Values estimated by a neural network for known or invented materials:

Ag₂HgRuF₈ (space group P2/m) (at 300 K) was studied in ML-r²SCAN, where its monoisotopic lattice thermal conductivity equals 0.87 W/mK.
YIrTeS₂ (space group P2/c) (temperature: 300) was studied in ML-r²SCAN+D4, where its isotope-pure κ_ph at T = 300 K, averaged over directions (BTE, r2SCAN) equals 3.7 W/mK.
Within ML-r²SCAN, SrMg₃HfN₄ (space group Cm) (at 300 K) is found to have a monoisotopic lattice thermal conductivity of 7.7 W/mK.
Within ML-r²SCAN, K₂RbLaAs₂ (space group Ibam) is found to have an isotope-pure κ_ph at T = 300 K, averaged over directions (BTE, r2SCAN) of 0.77 W/mK.
Cd₈Zn₃OsTe₁₂ (space group Cmmm) (at 300 K) was studied in ML-r²SCAN, where its monoisotopic lattice thermal conductivity equals 2.04 W/mK.
Sr₂Ag₂S₃ (space group C2/m) (at 300 K) was studied in ML-r²SCAN, where its monoisotopic lattice thermal conductivity equals 0.92 W/mK.
Within ML-r²SCAN+rVV10, Zr₃Ti₂Br₁₂Cl₈ (space group P4₁2₁2) (at 300 K) is found to have a monoisotopic lattice thermal conductivity of 0.43 W/mK.
MnZr2TaO8 (space group C2/m) (at 300 K) was studied in ML-r²SCAN+U, where its monoisotopic lattice thermal conductivity equals 7.0 W/mK.
Within ML-r²SCAN+rVV10, Er4Al2Sn2S5 (space group Cmc21) is found to have an isotope-pure κ_ph at T = 300 K, averaged over directions (BTE, r2SCAN) of 3.00 W/mK.
Within ML-r²SCAN+rVV10, anhydrous magnesium chloride (space group Ibam) (temperature: 300) is found to have an isotope-pure κ_ph at T = 300 K, averaged over directions (BTE, r2SCAN) of 2.66 W/mK.
Within ML-r²SCAN, Ba₂IrH₅ (space group P4/nmm) (at 300 K) is found to have a monoisotopic lattice thermal conductivity of 4.1 W/mK.
Within ML-r²SCAN, BeS₂ (space group Pa3̄) is found to have an isotope-pure κ_ph at T = 300 K, averaged over directions (BTE, r2SCAN) of 11.7 W/mK.
Pb₅(AsO₄)₃Cl (space group P6₃/m) (at 300 K) was studied in ML-r²SCAN, where its monoisotopic lattice thermal conductivity equals 0.71 W/mK.
Within ML-r²SCAN, Li₂ZnSiTe₄ (space group I4̄2m) is found to have an isotope-pure κ_ph at T = 300 K, averaged over directions (BTE, r2SCAN) of 6.1 W/mK.
Within ML-r²SCAN, potassium bismuth disulfide (space group R3̄m) (at 300 K) is found to have a monoisotopic lattice thermal conductivity of 1.87 W/mK.
Within ML-r²SCAN, Zn₃SnS₄ (space group R3̄m) (temperature: 300) is found to have an isotope-pure κ_ph at T = 300 K, averaged over directions (BTE, r2SCAN) of 1.47 W/mK.